Machine-learning estimates, not calculations

ML-predicted r2SCAN+rVV10 gives the monoclinic Ni₃Sn₄ (001)/cubic Co (111) interface a work of separation of 2.92 J/m².
ML-predicted r2SCAN+rVV10 gives the rhombohedral La₄Ti₃O₁₂ (10-14)/orthorhombic CaTiO₃ (010) interface a work of separation of 1.53 J/m².
ML-predicted r2SCAN+rVV10 predicts that the tetragonal CuInS₂ (101)/cubic ZnSe (110) interface has a work of separation of 0.39 J/m².
ML-predicted r2SCAN+rVV10 predicts that the orthorhombic RuP₂ (010)/rhombohedral NaNO₃ (0001) interface has a work of separation of 1.35 J/m².
ML-predicted r2SCAN+rVV10 gives the cubic MgAu (110)/cubic NbRh₃ (110) interface a work of separation of 3.07 J/m².
ML-predicted r2SCAN+rVV10 gives the tetragonal CoSn₂ (110)/tetragonal Ta₂Se (001) interface a work of separation of 0.5 J/m².
ML-predicted r2SCAN+rVV10 gives Pnma Ni3B(001) on P6222 TaGe2(10-10) a work of separation of 4.44 J/m².
ML-predicted r2SCAN+rVV10 predicts that the cubic PaIr₃ (100)/cubic Sr₃SnO (100) interface has a work of separation of 2.67 J/m².
ML-predicted r2SCAN+rVV10 gives the monoclinic Ta₂O₅ (100)/hexagonal CuAlO₂ (11-20) interface a work of separation of 1.51 J/m².
ML-predicted r2SCAN+rVV10 gives Cmcm HfGe2(010) on R-3m HgIn(01-12) a work of separation of 1.62 J/m².
ML-predicted r2SCAN+rVV10 gives the cubic SrMg (110)/rhombohedral NaErS₂ (10-14) interface (remark: this method failed a lab check: work of separation) a work of separation of 0.97 J/m².
ML-predicted r2SCAN+rVV10 predicts that the cubic Fe₃Si (111)/cubic ScRh₃ (111) interface has a work of separation of 4.08 J/m².
ML-predicted r2SCAN+rVV10 predicts that the monoclinic Pt₃Si (11-1)/cubic RuAl (111) interface has a work of separation of 4.22 J/m².
ML-predicted r2SCAN+rVV10 predicts that the orthorhombic CsO (011)/tetragonal PtS (001) interface has a work of separation of 0.41 J/m².
ML-predicted r2SCAN+rVV10 predicts that the cubic TiC (100)/trigonal Te (10-10) interface (remark: this method failed a lab check: work of separation) has a work of separation of 0.55 J/m².
ML-predicted r2SCAN+rVV10 gives the cubic MgAg (100)/cubic V₃Ge (110) interface a work of separation of 2.81 J/m².
ML-predicted r2SCAN+rVV10 gives the TiSi₂ (001) [Fddd]/rhombohedral RbTbS₂ (0001) interface (remark: this method failed a lab check: work of separation) a work of separation of 0.27 J/m².
ML-predicted r2SCAN+rVV10 gives Pnnm PtGe2(101) on I4/mmm NbPd3(112) a work of separation of 2.92 J/m².
ML-predicted r2SCAN+rVV10 gives P63/mmc Os(0001) on Pm-3m TiRu(110) a work of separation of 5.53 J/m².
ML-predicted r2SCAN+rVV10 predicts that the hexagonal Re (10-10)/TaN (10-11) [P-6m2] interface has a work of separation of 5.07 J/m².
ML-predicted r2SCAN+rVV10 predicts that the cubic VIr₃ (110)/cubic Cu (111) interface has a work of separation of 3.95 J/m².
ML-predicted r2SCAN+rVV10 predicts that Pnma PdGe(111) on Fm-3m Rb2O(100) (remark: this method failed a lab check: work of separation) has a work of separation of 0.61 J/m².
ML-predicted r2SCAN+rVV10 predicts that the tetragonal SrGa₄ (112)/cubic KCl (100) interface (remark: this method failed a lab check: work of separation) has a work of separation of 0.4 J/m².
ML-predicted r2SCAN+rVV10 predicts that Pm-3m NiAl(110) on Pa-3 PdAs2(110) has a work of separation of 1.89 J/m².